These calculated values have been blurred a little, so none is exact.

Within the approximate r²SCAN+rVV10 approximation, the W_sep for Al3Sc(111)/Ti-terminated Ti2AlN(0001) takes the value 3.49 J m⁻².
For reference, the approximate HSE06 with spin–orbit coupling conduction band lineup (Hg0.625Zn0.375S measured from MgS0.9375Se0.0625) for the MgS0.9375Se0.0625/Hg0.625Zn0.375S heterojunction, strained to GaAs (001) is about -1.93 eV.
Within approximate DFT-HSE06, the 2D migration barrier in the (0 0 1) plane for diffusion of interstitial Mo in tetragonal SnO (P4/nmm, +2 charge state, unpaired electrons: 2) (remark: The search reached its limit of time before it had tried every likely hop, so a lower path is likelier than usual) comes to about 1.0 eV.
Entry for N in place of Ge at the interface of GaAs on Ge(001) (1.55×10¹⁴ per cm²): approximate DFT-r2SCAN impurity energy at the interface relative to the Ge interior = -0.4 eV.
Using approximate r²SCAN+rVV10 with HSE06 band edges, we find that the conduction band lineup (Ar measured from SrMg2Sb2) for Fm-3m Ar(111) on P-3m1 SrMg2Sb2(0001) is about 1.70 eV.
The approximate DFT-HSE06 value of the (0/2+) level relative to the valence band maximum for the S-S pair (S(P)–S(P)) in GaP (remark: the host may rearrange around S_P–S_P(0)) is about 1.56 eV.
The conduction band lineup (RbH measured from KAs) for Fm-3m RbH(100) on P212121 KAs(001), according to approximate r²SCAN+rVV10 with HSE06 band edges, is 0.76 eV.
Using approximate DFT-HSE06, we find that the impurity energy at the interface relative to the Ge interior for the Ge/Si(001) heterostructure with an interfacial Ge or Si atom replaced by Sb (1.69×10¹⁴ per cm²) is about -0.17 eV.
Turning to the Sc(0001)/phosphorene monolayer contact (remark: the sheet didn't stay whole; this method failed a lab check: a barrier's change between two contacts, against spectra), the approximate r²SCAN+rVV10 with HSE06 band edges n-type Schottky barrier amounts to about 1.0 eV.
Note that the approximate DFT-HSE06 E_bind (energy cost of separating the pair) for EF at the VBM for the vacancy-Mg pair (Vac(Ga)–Mg(Zn)) in ZnGaInO4 (P2/m, an ordered alloy) (remark: the host may rearrange around Mg_Zn–v_Ga(0); the host may rearrange around v_Ga(0); v_Ga can rearrange into a lower defect) is 0.10 eV.
This section concerns the InAs/In0.25Ga0.75Sb heterojunction, strained to InAs (001), whose valence band lineup (InAs measured from In0.25Ga0.75Sb) in approximate HSE06 with spin–orbit coupling is -0.50 eV.
With the approximate DFT-r2SCAN functional, the segregation energy at the most favourable site for the Sn impurity in Ag at T = 500 K works out to -0.37 eV.
For reference, the approximate DFT-r2SCAN E_bind (energy cost of separating the pair) for (Ge(La)-N(O))[0] formed from Ge(La)[+] + N(O)[-] for the N-Ge pair (N(O)–Ge(La)) in A-La2O3 is about 0.92 eV.
This section concerns C on O's site next to F on O's site in monoclinic ZrO2 (P21/c), whose metastable (4+/5+) level's depth below the conduction band minimum in approximate DFT-HSE06 is about 1.93 eV.
The table lists the approximate DFT-r2SCAN interstitial site energy at the interface, referenced to the main interface site for Li as an interstitial at the interface of Ge on Si0.25Ge0.75(001) (1.59×10¹⁴ per cm²) (remark: the alloy is an ordered stand-in) as 0.0 eV.
In approximate PBE0, the E_bind (energy cost of separating the pair) for (S(O)-O(i))[6+] formed from S(O)[6+] + O(i)[0] associated with the O-S pair (O(i)–S(O)) in baddeleyite-type HfO2 (remark: S_O–O_i(+6) has rearranged away from the named sites; S_O–O_i(+6) may not be converged; the host may rearrange around S_O(+6); S_O(+6) may not be converged) is 3.66 eV.
Here the (0/+) level relative to the valence band maximum for the Sc-In pair (Sc(Hf)–In(Hf)) in monoclinic HfO2 (remark: the host may rearrange around In_Hf–Sc_Hf(+1)) is given by approximate DFT-HSE06 as about 0.03 eV.
